Provenance: each value below was estimated by a machine-learned model emulating the named method, and none was calculated or measured. Some random noise has been added.

The ML-r²SCAN+rVV10 prediction for the relaxed separation work (lower of the values for leaving the impurity on the film or on the substrate) of β-silicon nitride-type silicon nitride (0001) covered first with H at an areal density of 10.0 nm^-2 and then with rhenium(0001) (remark: this method failed its lab check) is 1.9 J/m2.
Result for indium(101)/N-terminated tungsten carbide-type tantalum nitride (0001) with P at 0.86 monolayer coverage between film and substrate (remark: not checked against measurements), ML-r2SCAN level, relaxed work of separation (impurity left on the energetically preferred surface): 0.74 J/m2.
This section concerns the tantalum(110)/titanium nitride (001) boundary decorated with 11.2 atoms/nm² of F (remark: this method has passed no lab check, and failed one on pairs that react), whose relaxed separation work in ML-r²SCAN+rVV10 is 1.21 J/m2.
The ML-r2SCAN data give the relaxed separation energy per unit area for copper(111) on nickel germanide (111) with B at an areal density of 12.3 nm^-2 where the two meet (remark: not checked against measurements) as about 1.65 J/m2.
For molybdenum dioxide (010) coated with copper(111), with 1.4e15 O atoms per square centimetre at the boundary (remark: not checked against measurements), ML-r2SCAN gives the work of separation (relaxed separated slabs minus the joined interface, per unit area, with the impurity on its preferred side) as about 1.60 J/m2.
This section concerns a film of titanium aluminide (101) on tantalum hemicarbide (01-12) with S at 8.8 atoms per nm² at the interface (remark: this method has passed no lab check, and failed one on pairs that react), whose interfacial work of separation (both surfaces relaxed, impurity retained by the one that binds it more strongly) in ML-r²SCAN+rVV10 is about 2.5 J/m2.
For the gold(001)-on-vanadium nitride (110) interface carrying 7.0 atoms/nm² of B (remark: this method has passed no lab check, and failed one on pairs that react), the ML-r²SCAN+rVV10 work of adhesion (energy per area to part the interface into relaxed surfaces, leaving the impurity where the energy is lower) is 2.87 J/m2.
Checked the ML-r²SCAN+rVV10 work of separation (relaxed separated slabs minus the joined interface, per unit area, with the impurity on its preferred side) for ruthenium(0001) on iridium monosilicide (011) with 7.7e14 atoms/cm² of N between them (remark: this method has passed no lab check, and failed one on pairs that react) and got 2.0 J/m2.
ML-r²SCAN+rVV10 work of adhesion (energy per area to part the interface into relaxed surfaces, leaving the impurity where the energy is lower) for tantalum disilicide (11-21) covered first with 2.6 atoms of N per square nanometre and then with indium(101) (remark: this method has passed no lab check, and failed one on pairs that react): about 1.5 J/m2.
Q: What is the ML-r²SCAN+rVV10 relaxed separation energy per unit area for the gold(001)-on-PtCoO2(01-12) interface carrying 8.1 atoms of C per square nanometre (remark: this method has passed no lab check, and failed one on pairs that react)? A: 0.49 J/m2.
Next is platinum silicide (011) covered first with C at 1 monolayer coverage and then with thallium(0001) (remark: not checked against measurements), where ML-r2SCAN puts the relaxed film-substrate work of separation at 0.8 J/m2.
The relaxed separation work (lower of the values for leaving the impurity on the film or on the substrate) for the thallium(0001)/Ti-terminated Ti2AlC(0001) boundary decorated with a sheet density of 6.9e14 N atoms per cm² (remark: this method has passed no lab check, and failed one on pairs that react), according to ML-r²SCAN+rVV10, is about 1.12 J/m2.
The relaxed work of separation (cost per unit area of detaching the film, with the impurity on the more favourable face) for nickel(001) on magnesium gallate (001) with 5.8 atoms/nm² of Cl between them (remark: this method failed a lab check: a work of adhesion's change between two substrates), according to ML-r²SCAN+rVV10, is 0.3 J/m2.
